Machine-learning estimates, not calculations

With ML-predicted r2SCAN+rVV10, we obtain for a film of cubic MgAu(111) on trigonal Mg4Nb2O9(0001) (remark: this method failed a lab check: work of separation) a work of separation of 1.19 J m⁻².

Calculations on P4/mbm Mo3B2(201) on I-42m Cu2HgSiTe4(110) with ML-predicted r2SCAN+rVV10 (remark: this method failed a lab check: work of separation) yield a work of separation of 2.08 J m⁻².

With ML-predicted r2SCAN+rVV10, we obtain for a film of cubic ScSb(100) on orthorhombic AuSn4(010) a work of separation of 0.75 J m⁻².

Calculations on a film of hexagonal Zr(10-10) on orthorhombic GdGaO3(110) with ML-predicted r2SCAN+rVV10 (remark: this method failed a lab check: work of separation) yield a work of separation of 2.97 J m⁻².